# Properties predicted by machine learning for real and hypothetical materials

Q: What does ML-r2SCAN+rVV10 with HSE06 band edges give for the Sc(10-10)/1L-MoTe2 contact (remark: this method failed a lab check)?
A: The electron barrier is 0.8 eV.